Task: estimate the ML-r²SCAN+rVV10 result for HgIr3Se2 (space group Immm, orthorhombic).
Answer: bulk modulus B0 127 GPa